Estimates, from a fitted model

# ML-estimated bulk modulus [GPa]; ML-estimated room-temperature thermal conductivity [W m⁻¹ K⁻¹]
V0.873Na0.097Sb2, 79 1.87
La2Pt2O7, 175 5.3
LuO3Y, 158 4.68
YFe13 [Fm-3c], 137 18.0
Zn2MnO4, 172 3.31
K2NaIn0.99Tb0.01F6, 39.4 2.32
LiNO2, 25.7 2.54
Y2Ir3, 171 10.9
Al1.2Ni0.8Mo3C, 221 11.3
Cu0.5Ca0.5In2O4, 156 3.38
RbCrO2, 129 3.66
PrMg2Ni2, 61 20.3
KIn3S5 [C2/m], 36.1 1.50
BaCe0.55Y0.45O2.925, 106 2.78
SmPO3, 106 2.75
Ba2V2Se7, 34.2 0.53
CsSr3SbO6, 83 1.19
SrMg2As2O8, 71 2.08
Co0.08W0.92, 324 35.8
FeBi3 [Im-3], 53 4.75
K2SmMoAsO8, 44.2 1.41
potassium hexahydridoaluminate (K3AlH6), 22.1 2.48
MgSi, 61 17.6
Sn0.94Ge0.06, 49.6 28.5
LaSiGe, 76 17.0
SrMnF6, 56 1.87
La2Bi, 51 4.36
La4Si3O12, 119 3.15
RbLiTiF6, 28.7 1.64
SbSeO2F5, 17.2 1.23
CaZnGe, 57 3.16
Y10Pb6O21, 91 2.15